Estimates for ideal, clean interfaces

[estimated r2SCAN+rVV10] I41/amd MoB(001) on Fm-3m NbN(100): ideal work of separation (W_sep) = 3.85 J/m²
[estimated r2SCAN+rVV10] R-3m RbHoO2(0001) on P63mc InN(0001)B: ideal work of separation (W_sep) = 0.99 J/m²
[estimated r2SCAN+rVV10] tetragonal CrO₂ (101) on a cubic ZrRu (110) substrate: ideal work of separation (W_sep) = 3.85 J/m²
[estimated r2SCAN+rVV10] Pm-3m ScRh3(100) on F-43m DyNiSb(100) (remark: this method failed a lab check: work of separation): ideal work of separation (W_sep) = 3.52 J/m²
[estimated r2SCAN+rVV10] P63/mmc Ru(10-10) on Pmc21 ScAlN2(010) [wurtzite (10-10)] (remark: this method failed a lab check: work of separation): ideal work of separation (W_sep) = 2.75 J/m²
[estimated r2SCAN+rVV10] cubic CsPbCl₃ (100) on a cubic BaO (100) substrate: ideal work of separation (W_sep) = 0.66 J/m²
[estimated r2SCAN+rVV10] P6/mmm HfB2(11-20) on Pnma PtSi(011): ideal work of separation (W_sep) = 3.88 J/m²
[estimated r2SCAN+rVV10] trigonal Ta₂C (0001) on an orthorhombic PbO (100) substrate (remark: this method failed a lab check: work of separation): ideal work of separation (W_sep) = 1.05 J/m²
[estimated r2SCAN+rVV10] orthorhombic SrSn (010) on a C15 YNi₂ (111) substrate: ideal work of separation (W_sep) = 1.57 J/m²
[estimated r2SCAN+rVV10] cubic C (110) on an orthorhombic Zn₂SnO₄ (010) [spinel (110)] substrate: ideal work of separation (W_sep) = 2.67 J/m²
[estimated r2SCAN+rVV10] tetragonal TiAl (001) on a C15 YRh₂ (111) substrate: ideal work of separation (W_sep) = 3.63 J/m²
[estimated r2SCAN+rVV10] cubic Mo₃Si (110) on an orthorhombic BaPbO₃ (001) substrate (remark: this method failed a lab check: work of separation): ideal work of separation (W_sep) = 4.31 J/m²